Approximate values: calculated results with some random noise added.

Using approximate r²SCAN, we find that the migration barrier in all three dimensions for Al_i migration in zincblende ZnSe (F-43m, charge state +1) is 1.07 eV.
[approximate HSE06] The binding energy (positive if bound) for neutral defects for a pair made of a substitutional silicon impurity at the gallium site and a substitutional lithium impurity at the gallium site in beta-Ga2O3 is about 3.9 eV.
The transition level (-/+) above Ev that approximate HSE06 assigns to a pair made of a substitutional silicon impurity at the germanium site and a substitutional arsenic impurity at the germanium site in rutile GeO2 (P42/mnm) is about 3.41 eV.
In approximate HSE06, the binding energy (positive if bound) for neutral defects associated with a pair made of a substitutional yttrium impurity at the hafnium site and a substitutional yttrium impurity at the hafnium site in ordered Hf0.5Zr0.5O2 (Pc, ordered alloy phase) is 0.33 eV.
The value we adopt for the approximate HSE06+SOC CBO (Ge0.875Sn0.125 relative to Si0.5Ge0.5) of the Si1−xGex (x = 0.5)–Ge1−xSnx (x = 0.125) heterointerface, (001) orientation, at the in-plane lattice constant of Ge is 0.29 eV.
For a substitutional silicon impurity at the yttrium site in cubic Y2O3, the transition level (-/+) above Ev expected from approximate r²SCAN is 3.76 eV.
The approximate HSE06+SOC result for the VBO (In0.1875Al0.1875Ga0.625N relative to In0.375Al0.625N) of In0.1875Al0.1875Ga0.625N/In0.375Al0.625N on GaN(0001) (remark: this method failed a lab check: barrier for holes) is about 0.0 eV.
Checked the approximate HSE06 transition level (0/2+) below Ec for a pair made of an interstitial hydrogen atom and a substitutional fluorine impurity at the oxygen site in C-type Sc2O3 and got about 2.3 eV.
Note that the approximate r²SCAN intergranular segregation free energy for I in Ta at 650 K is about -1.2 eV.
Within approximate r²SCAN, the Em (3D, upper bound) for Al migration by the vacancy mechanism in ZrO2 (P42/nmc, tetragonal, on Zr's site, paired with a vacancy of Zr, charge -5) (remark: The guest and the vacancy have formal charges of one sign, so they may repel, and be kept together only by the definition; With this defect the whole of the smaller supercell can distort from the tetragonal structure, and fall in r2SCAN by 0.8 eV; The lowest form's or the saddle's largest moves, in the smaller cell and then in HSE06, add up to over 0.8 Å, so HSE06's value is less sure) comes to 2.21 eV.
The approximate r²SCAN number for the solute–vacancy pair binding energy (negative = repulsive) of Ru migration by the vacancy mechanism in Ag (Fm-3m, fcc, on Ag's site, paired with a vacancy of Ag) is about -0.02 eV.
Estimated VBO (GaN relative to Al0.3125Ga0.6875N) for GaN/Al0.3125Ga0.6875N on GaN(10−10) (remark: this method failed a lab check: barrier for holes) (approximate HSE06+SOC): about 0.15 eV.
